This document contains no calculations or measurements, only machine-learned estimates of what each named method would give. Some random noise has been added.

Next is a layer of In(101) on a substrate of V-ended VB2(0001) (aluminium diboride structure) with H at a coverage of 0.57 ML sandwiched between them (remark: this method has passed no lab check, and failed one on pairs that react), where estimated r2SCAN+rVV10 puts the impurity-modified work of separation at 2.1 J/m2.
With exchange and correlation described by estimated r2SCAN, the relaxed interfacial work of separation for Pt3Sn(111) on thortveitite-type Y2Si2O7(110) with C at a dose of 6.3e14 cm^-2 where the two meet (remark: not checked against measurements) is 0.3 J/m².
In the case of monoclinic tungsten trioxide-type WO3(010) covered first with C at a coverage of 0.62 ML and then with Pt(001) (remark: not checked against measurements), the relaxed film-substrate work of separation from estimated r2SCAN is 0.09 J/m2.
[estimated r2SCAN+rVV10] The relaxed separation work (lower of the values for leaving the impurity on the film or on the substrate) for In(101) on fluorite-type BaF2(111) with S at a dose of 7.6e14 cm^-2 between them (remark: this method failed a lab check: a work of adhesion's change between two substrates) is about 0.4 J/m2.
We consider Pd(111) on IrO2(101) (rutile structure) with 0.27 ML of N between them (remark: this method has passed no lab check, and failed one on pairs that react), for which the estimated r2SCAN+rVV10 relaxed work of separation is about 1.9 J/m².
